However they are worded, all statements below give machine-learned estimates of the named method's results, not calculations or measurements. Some random noise has been added.

[ML-predicted HSE06] The binding energy (positive = bound) for neutral defects for the Nb_i-V_Ge complex in Ge is 3.2 eV.
For the complex formed by a substitutional vanadium atom and a substitutional chlorine atom in Ge, the E$_{bind}$ (positive if bound) for neutral pair from neutral constituents at the ML-predicted HSE06 level of theory is about 1.9 eV.
For the defect in α-Ge made by adding one O atom in an interstitial position to the vacancy-centred B4V cluster, we find the ML-predicted HSE06 attachment energy (one extra neutral interstitial joining a neutral cluster, positive if bound) to be 2.62 eV.
The ML-predicted HSE06 functional places the full dissociation energy (cost of separating the cluster into a vacancy and individual dopants, all neutral) for a complex of one vacancy and three Be and one Se on adjoining lattice sites in diamond-cubic Ge (Fd-3m) at 3.99 eV.
The ML-predicted HSE06 data give the binding energy of the complex (energy cost of separating the pair) for neutral pair from neutral constituents for a La-on-Ge substitution adjacent to a Sn-on-Ge substitution (La<sub>Ge</sub>–Sn<sub>Ge</sub>) in zinc-blende SiGe (F-43m, #216, ordered alloy) as 0.5 eV.
When Mg on Si's site next to P on Si's site in diamond cubic Si (Fd-3m) is treated with ML-predicted HSE06, the binding energy (positive if they attract) (between neutral defects) is 2.0 eV.
In the ML-predicted HSE06 description of a vacancy with two C on neighbouring lattice sites in diamond cubic Si (Fd-3m) with one Cu atom in an interstitial position attached, the trap binding energy (last interstitial only, all species neutral, positive if trapped) is about 3.3 eV.
In this work, the binding energy (positive if they attract) (between neutral defects) for the complex formed by Mg substituting for Si and Sn substituting for Ge in zinc blende SiGe (F4̄3m, ordered alloy) at the ML-predicted HSE06 level is about 0.21 eV.
What does ML-predicted HSE06 give for the pairing energy (energy cost of separating the pair) for neutral defects of a substitutional Cr impurity at the Si site next to Au in an interstitial position in zincblende SiGe (#216, compositionally ordered alloy)? 2.7 eV.
Modelling the Au-La pair (Auᵢ–La_Ge) in zinc-blende Si₀.₅Ge₀.₅ (ordered alloy) with ML-predicted HSE06, one finds that the binding energy (positive if they attract) (between neutral defects) is 2.22 eV.
For the tungsten-zinc pair (W_Ge–Zn_Ge) in Ge, the ML-predicted HSE06 binding energy (positive if they attract) (between neutral defects) is 0.3 eV.
The binding energy (positive if they attract) (between neutral defects) for N on Si's site next to Na on Si's site in diamond cubic Si (Fd-3m), according to ML-predicted HSE06, is 2.9 eV.
